# Predictions of a model fitted to DFT for possibly hypothetical materials (not calculations)

Task: estimate the ML-r2SCAN+rVV10 result for CuOP2 [I-42d] (remark: without LO-TO splitting).
Answer: maximum zone-center phonon frequency (no LO-TO splitting) 804 cm^-1

Q: What does ML-r2SCAN+rVV10 give for C2/m Y2Si2O7(110) on Pm-3n Cr3Si(100) (remark: this method failed a lab check)?
A: The interfacial work of separation is 1.78 J m-2.

Task: estimate the ML-r2SCAN+rVV10, averaged at 300 K result for ZrSc4Cr3O15 [P63/mmc].
Answer: average effective mass of holes 4.7 m_0

Q: What does ML-r2SCAN+rVV10 give for amorphous Ga60Si30Ge10 oxide (remark: a learned potential made the glass)?
A: The mass density ρ_m is 4.00 g/cm^3.

Q: What does ML-r2SCAN with HSE06 band edges give for the Si(111)/VRh interface, with interfacial Se (remark: this method failed a lab check)?
A: The electron injection barrier is 0.47 eV.

Q: What does ML-r2SCAN on a learned potential's paths give for germanium vacancy (Va_Ge) diffusion in NbVCu2Ge4 [P4mm] (path: the easiest)?
A: The migration energy is 0.64 eV.

Q: What does ML-DFT (r2SCAN) give for LaZr3Si4 [P-3m1]?
A: The ρ(300 K) is 36.3 micro-ohm cm.

Task: estimate the ML-DFT (r2SCAN) result for PuCu2Pt9Rh [P4/mmm].
Answer: ΔH_f -0.33 eV atom⁻¹

Q: What does ML-DFT (r2SCAN) give for melt-quenched amorphous HfAlZrOx (Hf:Al:Zr = 71:16:13) (remark: a learned potential made the glass)?
A: The low-frequency dielectric constant is 18.3.

Task: estimate the ML-r2SCAN+U result for SrLa2CoO6 [P21] (remark: without LO-TO splitting).
Answer: maximum zone-center phonon frequency (no LO-TO splitting) 638 cm^-1

Q: What does ML-r2SCAN+rVV10 give for a neutral vacant selenium site in Ni3Se4 [R-3m] (Se-rich)?
A: The defect formation enthalpy ΔH_f is 1.72 eV.

Task: estimate the ML-DFT (r2SCAN) result for Bi in Cu at 450 K.
Answer: free energy of grain boundary segregation -1.05 eV